Machine-learning estimates, not calculations

| crystal | theory | remark | result |
|---|---|---|---|
| palladium(111) (Fm-3m) on ruthenium dioxide (101) (P4_2/mnm) | ML-estimated r2SCAN+rVV10 | - | separation work 2.09 J m⁻² |
| lithium(110) (Im-3m) on Ba3SnO(100) (Pm-3m) | ML-estimated r2SCAN+rVV10 | - | separation work 1.08 J m⁻² |
| molybdenum monocarbide (11-20) (P-6m2) on vanadium nitride (100) (Fm-3m) | ML-estimated r2SCAN+rVV10 | - | separation work 3.46 J m⁻² |
| titanium hydride (112) (I4/mmm) on ruthenium(10-10) (P6_3/mmc) | ML-estimated r2SCAN+rVV10 | - | separation work 3.68 J m⁻² |
| Ta-terminated tantalum nitride (10−12) (tungsten carbide type)–CuZn(110) interface | ML-estimated r2SCAN+rVV10 | this method has passed no lab check, and failed one on pairs that react | ideal work of separation (W_sep) 3.35 J m⁻² |
| hafnium digermanide (021) (Cmcm) on Nb3S4(10-10) (P6_3/m) | ML-estimated r2SCAN+rVV10 | - | separation work 1.7 J m⁻² |
| CuBS2(101) (I-42d) on potassium sulfide (110) (Fm-3m) | ML-estimated r2SCAN+rVV10 | - | separation work 0.86 J m⁻² |
| AgScSe2(0001) (P-3m1) on MgBe2N2(0001) (P-3m1) | ML-estimated r2SCAN+rVV10 | - | separation work 0.78 J m⁻² |
| gallium phosphide (110) (F-43m) on silver aluminum telluride (101) (I-42d) | ML-estimated r2SCAN+rVV10 | - | separation work 0.59 J m⁻² |
| cubic perovskite-type strontium molybdate(IV) (110)–strontium(111) interface | ML-estimated r2SCAN+rVV10 | this method has passed no lab check, and failed one on pairs that react | ideal work of separation (W_sep) 1.55 J m⁻² |
| zirconium(10-10) (P6_3/mmc) on bismuth niobate (110) (Pnna) | ML-estimated r2SCAN+rVV10 | this method failed a lab check: work of separation | separation work 4.29 J m⁻² |
| Ir(111) on SnO(001) (litharge structure) | ML-estimated r2SCAN+rVV10 | this method failed a lab check: a work of adhesion's change between two substrates | ideal work of separation (W_sep) 1.91 J m⁻² |
| TiRu(100) (Pm-3m) on silver selenate (001) (Fddd) | ML-estimated r2SCAN+rVV10 | this method failed a lab check: work of separation | separation work 5.17 J m⁻² |
| tantalum digermanide (0001) (P6_222) on Ba4As2O(101) (I4/mmm) | ML-estimated r2SCAN+rVV10 | this method failed a lab check: work of separation | separation work 1.18 J m⁻² |
| Ce(111) on O-ended PtCoO2(0001) (delafossite structure) | ML-estimated r2SCAN+rVV10 | this method has passed no lab check, and failed one on pairs that react | ideal work of separation (W_sep) 5 J m⁻² |
| iron platinum (001) (P4/mmm) on zinc oxide (10-10) (P6_3mc) | ML-estimated r2SCAN+rVV10 | this method failed a lab check: work of separation | separation work 1.96 J m⁻² |